compound & symmetry & case & method & remark & result \\
\hline
Mo3Ir on amorphous ZrO2 & - & - & ML-r2SCAN meta-GGA & a learned potential made the glass; this method failed a lab check & effective work function 4.13 eV \\
MgNiGe$_3$O$_8$ & #62 & - & ML-r2SCAN meta-GGA & - & electron effective mass 0.35 electron masses \\
LaMnAu(115) surface & #129 & - & ML-r2SCAN meta-GGA & - & work function 3.16 eV \\
HfRh$_3$ contact to β-Ga$_2$O$_3$($\bar{2}$01) & - & - & ML-r²SCAN with HSE06 band edges & this method failed a lab check & electron barrier 0.06 eV \\
Zr$_{18}$Ti$_2$Mn$_4$Bi$_6$Rh$_9$(001) surface & #1 & - & ML-r2SCAN meta-GGA & - & work function 3.64 eV \\
Y$_3$PS$_3$ & #1 & - & ML-r2SCAN meta-GGA & - & bulk modulus 70 GPa \\
Nb3In2 & P42/mnm & - & ML-r2SCAN meta-GGA & without LO-TO splitting & highest zone-center phonon 260 cm⁻¹ \\
monolayer BiOBr/Sn(101) & - & - & ML-r²SCAN+rVV10 with HSE06 band edges & this method failed a lab check & electron barrier -0.35 eV \\
aluminium arsenite & #14 & - & ML-HSE06 hybrid DFT & - & predicted band gap 5.36 eV \\
SrScCuTe$_2$S & #63 & Cu$_{\mathrm{i}}$ diffusion, ion charge: 1, path: the easiest & ML-r²SCAN on a learned potential's paths & - & migration barrier 0.31 eV \\
Pt2Ge on β-Ga2O3(-201) & - & - & ML-r²SCAN with HSE06 band edges & this method failed a lab check & electron barrier 0.85 eV \\
molybdenum containing dissolved fluorine at 600 kelvin & - & - & ML-r2SCAN meta-GGA & - & free energy of segregation to grain boundaries -2.69 eV \\
ZnSn$_2$O$_4$ & #2 & - & ML-r²SCAN+U & - & predicted band gap 1.46 eV \\
lithium magnesium germanate & #14 & - & ML-r2SCAN meta-GGA & without LO-TO splitting & highest zone-center phonon 802 cm⁻¹ \\
Na$_3$LiCd$_4$Al$_4$P$_8$ & #81 & - & ML-r²SCAN and r²SCAN+rVV10 & - & static dielectric constant 15.0 \\
4H-SiC covered by amorphous Zr$_{0.5}$Tm$_{0.5}$O$_{0.39}$N$_{0.91}$ & - & - & ML-r²SCAN with hybrid band edges & a learned potential made the glass; this method failed a lab check; 4f levels left out & electron barrier -0.57 eV \\
amorphous SiO$_2$/HfO$_2$ with a mixed-oxide dipole layer (75% B, 25% Nb) & - & - & ML-r2SCAN meta-GGA & a learned potential made the glass; this method failed a lab check; the HfO2 is largely crystalline & threshold shift -0.137 V \\
La$_5$Y$_{15}$Co$_3$Te$_{11}$ & #166 & - & ML-HSE06 hybrid DFT & - & predicted band gap 0.00 eV \\
Tl(0001) on Nb$_2$O$_5$(111) (B-type pentoxide type) & - & - & ML-r²SCAN+rVV10 with HSE06 band edges & - & electron barrier 0.50 eV \\
BaZrO$_3$–Ba$_{0.5}$Ca$_{0.5}$Zr$_{0.25}$Hf$_{0.75}$O$_3$ heterointerface, coherently strained to (001)-oriented Sr$_{0.5}$Pb$_{0.5}$Zr$_{0.75}$Sn$_{0.25}$O$_3$ & - & - & an ML model of a dielectric-dependent hybrid + spin-orbit coupling & this method failed a lab check & hole barrier from the first layer into the second 0.10 eV \\
KAuO$_3$ & #63 & - & ML-HSE06 hybrid DFT & - & predicted band gap 2.85 eV \\
SrZnBi6S7O4 & C2 & - & ML-r2SCAN meta-GGA & - & hole mass 0.82 m_e \\
Ag$_2$GeI$_6$O$_{18}$ & #148 & - & ML-r2SCAN meta-GGA & without LO-TO splitting & highest zone-center phonon 813 cm⁻¹ \\
SnGeCl$_4$ & #4 & - & ML-HSE06 hybrid DFT & - & predicted band gap 4.01 eV \\